Properties predicted by machine learning for materials that may not exist (not first-principles results):

Compound & Symmetry & Functional & Maximum local spin magnetic moment μ_spin within a sphere [μ_B] \\
\hline
MnAl₂Ge & Cmcm & ML-DFT (r2SCAN) & 2.08 \\
Hg₄NiS₅ & P3m1 & ML-DFT (r2SCAN) & 1.41 \\
La13Y3Ga2Ir3 & P4/mmm & ML-DFT (r2SCAN) & 0.19 \\
CrMnPd₄Ga₂ & P4/mmm & ML-DFT (r2SCAN) & 4.10 \\